Estimates, from a fitted model

For each compound: ML-estimated forbidden gap [eV]; ML-estimated high-frequency relative permittivity
RbSmSnSe4 = 1.89, 5.6
Ni2.7Mg0.3TeO6 = 2.85, 4.2
La2Er2FeSe7 = 0.78, 8
Eu3Co5O12 = 1.34, 6.3
Sr2Mg4Zn3Ge3P10 = 1.45, 9
LuAs5O14 = 4.60, 3.1
GaN0.99Sb0.01 = 2.99, 5.2
tetragonal Eu2ZnSi2S6O (P-42_1m) = 2.59, 4.5
GeS0.18Se0.82 = 1.24, 13
KGd4InSe2O12 = 4.46, 3.7
CsSi0.19W1.81O6 = 3.39, 4.1
Yb2SrSe4 = 1.81, 6.5
LiSbAs2S6 = 1.91, 7.6
Ba0.94Ca0.06ZnGeSe4 = 2.49, 5.7
YbH10CO8 = 4.33, 2.4
CsCdPSe3 = 2.34, 5.2
Ho2Ti2Te2Se5 = 0.15, 12
Gd0.95Sc1.05Se3 = 1.24, 9
tetragonal InCuSe0.45S1.55 (I-42d) = 1.36, 7.3
HgAl4As4O = 1.45, 9
rhombohedral CsTe2Se6 (R-3m) = 1.26, 10
CdS0.63Se0.37 = 2.08, 5.6
InGaZn2Te5 = 1.56, 8
Rb2SnBr3Cl2.85F0.15 = 3.11, 3.0
Ba6Ga2SnSe8.25S2.75 = 2.22, 5.4
PS3 = 2.88, 4.7
tetragonal Sr2MgCl2O2 (I4/mmm) = 5.63, 3.2
cubic SiAg4S8 (F-43m) = 2.16, 6.3
Cs3Li9(PS4)4 = 3.70, 3.9
Ag2Al2Te3S0.9O0.1 = 2.24, 6.7
HgAsS3 = 2.20, 7.6
TlGa3Ag2Ge2Se10 = 1.91, 7.3